Approximate values from a learned model for known or invented materials (not simulated directly).

When TiPt3 on diamond(111) is calculated with ML-r2SCAN with HSE06 band edges (remark: this method failed a lab check), the Ec − EF at the interface is 4.2 eV.
When amorphous 82.7Y₂O₃–9.6Sc₂O₃–7.7ZrO₂ (mol%) is calculated with ML-r2SCAN with HSE06's shift (remark: a learned potential made the glass; this method failed a lab check), the predicted Tauc optical gap is 5.2 eV.